SrSnO₃/LaAlₓGa₁₋ₓO₃ (x = 0.5) heterojunction, strained to KTa₀.₇₅Nb₀.₂₅O₃ (001)
functional: an ML model of a dielectric-dependent hybrid with spin–orbit coupling
remark: this method failed a lab check
valence band offset (SrSnO₃ relative to LaAl₀.₅Ga₀.₅O₃): -0.79 eV

PbHfO₃/LaAlₓSc₁₋ₓO₃ (x = 0.5) heterojunction, strained to Y₀.₅Bi₀.₅ScO₃ (001)
functional: an ML model of a dielectric-dependent hybrid with spin–orbit coupling
remark: this method failed a lab check
valence band offset (PbHfO₃ relative to LaAl₀.₅Sc₀.₅O₃): 0.85 eV